Surrogate-model predictions

Task: estimate the ML-r²SCAN+rVV10 result for an orthorhombic SrGd2O4(100)/rhombohedral Ba3Nb2O8(0001) stack.
Answer: work of separation 0.83 J/m²

Task: estimate the ML-r²SCAN+rVV10 result for Fm-3m Au(111) on Pna21 BeSiN2(010) (remark: this method failed a lab check: work of separation).
Answer: work of separation 1.2 J/m²

Task: estimate the ML-r²SCAN+rVV10 result for a cubic Co(100)/cubic RbBr(100) stack (remark: this method failed a lab check: work of separation).
Answer: work of separation 0.27 J/m²

Task: estimate the ML-r²SCAN+rVV10 result for a cubic Pd(100)/tetragonal Cu2CdGeTe4(001) stack (remark: this method failed a lab check: work of separation).
Answer: work of separation 2.32 J/m²